# Estimates from a network trained on simulations (not calculations)

Ba₃CoMo₂Nb₃O₁₅ (P4̄m2, tetragonal); ML-r²SCAN+U; energy separation to the next conduction band of the same spin 0.2 eV
RbFeMoO6 (P312); ML-r2SCAN; energy separation to the next conduction band of the same spin 0.1 eV
CoCr₃La₄O₁₂ (P1, triclinic); ML-r²SCAN+U; energy separation to the next conduction band of the same spin 0.1 eV
Na₂ReSe₆ (P4̄m2, tetragonal); ML-r²SCAN+rVV10; energy separation to the next conduction band of the same spin 0.0 eV
F₆GaMnTl (P312, trigonal); ML-r²SCAN+U; energy separation to the next conduction band of the same spin 1.4 eV
Cr₃Mo₂O₁₂ (Pbcn, orthorhombic); ML-r²SCAN+U; energy separation to the next conduction band of the same spin 0.0 eV
C5H12CuBr2O4 (P-1); ML-r²SCAN+rVV10; energy separation to the next conduction band of the same spin 0.7 eV
BiCl₆MnTl (P312, trigonal); ML-r²SCAN+U+rVV10; energy separation to the next conduction band of the same spin 0.1 eV
AuGdOSe (P4/nmm, tetragonal); ML-r2SCAN; energy separation to the next conduction band of the same spin 0.9 eV
BaCoF₆Zn (P3̄1c, trigonal); ML-r²SCAN+U; energy separation to the next conduction band of the same spin 0.0 eV
CrF₈KSn₂ (P1̄, triclinic); ML-r²SCAN+U+rVV10; energy separation to the next conduction band of the same spin 0.3 eV
Ca2VMnO6 (P21/m); ML-r²SCAN+U; energy separation to the next conduction band of the same spin 0.1 eV